Estimated by a model fitted to DFT

## orthorhombic Cr3C2 (100) on top of PuBr3-type DyCl3 (010)
surrogate r2SCAN+rVV10 results
remark: this method failed a lab check: work of separation
interface separation energy: 1.07 J m-2

## cubic Li2Se (110) on top of cubic ZnAl2O4 (110)
surrogate r2SCAN+rVV10 results
interface separation energy: 1.38 J m-2

## orthorhombic RuB2 (100) on top of fcc Pt (110)
surrogate r2SCAN+rVV10 results
interface separation energy: 4.73 J m-2

## P-6m2 ZrTe(10-11) on P-3m1 Co2AlSi2(0001)
surrogate r2SCAN+rVV10 results
interface separation energy: 2.82 J m-2

## tetragonal WSi2 (001) on top of cubic In2O3 (100)
surrogate r2SCAN+rVV10 results
remark: this method failed a lab check: work of separation
interface separation energy: 2.04 J m-2

## cubic Co2MnSi (111) on top of rhombohedral PdCoO2 (0001)
surrogate r2SCAN+rVV10 results
interface separation energy: 4.76 J m-2

## cubic AlAs (110) on top of orthorhombic SrBi2Ta2O9 (100)
surrogate r2SCAN+rVV10 results
interface separation energy: 1.38 J m-2

## P3221 SiO2(10-11) on F-43m ErAuSn(110)
surrogate r2SCAN+rVV10 results
interface separation energy: 2.66 J m-2

## Fm-3m Al(100) on Im-3m Li(111)
surrogate r2SCAN+rVV10 results
interface separation energy: 1.76 J m-2

## Sr2TiO4 (001) covered by Au (001)
surrogate r2SCAN+rVV10 results
remark: this method failed a lab check: a work of adhesion's change between two substrates
work of interfacial separation per unit area: 0.87 J m-2

## orthorhombic Ir3Si4 (100) on top of δ-Ni2Si (101)
surrogate r2SCAN+rVV10 results
interface separation energy: 3.54 J m-2

## rhombohedral MoS2 (0001) on top of tetragonal PbF4 (001)
surrogate r2SCAN+rVV10 results
interface separation energy: 0.29 J m-2

## orthorhombic Ir2Si (010) on top of rhombohedral NdAlO3 (11-20)
surrogate r2SCAN+rVV10 results
remark: this method failed a lab check: work of separation
interface separation energy: 1.62 J m-2

## rhombohedral RbErO2 (10-14) on top of orthorhombic YF3 (101)
surrogate r2SCAN+rVV10 results
interface separation energy: 0.9 J m-2

## CsCl-type YbIn (110) on top of rhombohedral LaCuO3 (11-20)
surrogate r2SCAN+rVV10 results
interface separation energy: 3.85 J m-2

## Fd-3m LuIr2(110) on Pm-3m BaSnO3(110)
surrogate r2SCAN+rVV10 results
remark: this method failed a lab check: work of separation
interface separation energy: 2.95 J m-2

## cubic BP (111)B on top of rhombohedral KPrO2 (0001)
surrogate r2SCAN+rVV10 results
interface separation energy: 0.69 J m-2

## cubic ScAl3 (110) on top of cubic SrZrO3 (110)
surrogate r2SCAN+rVV10 results
remark: this method failed a lab check: work of separation
interface separation energy: 1.95 J m-2

## tetragonal Zr2Si (001) on top of orthorhombic CrB (010)
surrogate r2SCAN+rVV10 results
interface separation energy: 5.53 J m-2

## cubic SrPd2 (110) on top of tetragonal HgCdTe2 (100) [zincblende (110)]
surrogate r2SCAN+rVV10 results
remark: this method failed a lab check: work of separation
interface separation energy: 1.69 J m-2

## monoclinic Nb2Se3 (10-1) on top of cubic NbC (100)
surrogate r2SCAN+rVV10 results
interface separation energy: 0.86 J m-2

## P213 PtAl(110) on Fd-3m ZnGa2O4(110)
surrogate r2SCAN+rVV10 results
remark: this method failed a lab check: work of separation
interface separation energy: 2.06 J m-2

## tetragonal NbP (101) on top of bcc Mo (110)
surrogate r2SCAN+rVV10 results
interface separation energy: 4.34 J m-2

## orthorhombic Cr3C2 (101) on top of tetragonal Sn (110)
surrogate r2SCAN+rVV10 results
interface separation energy: 2.43 J m-2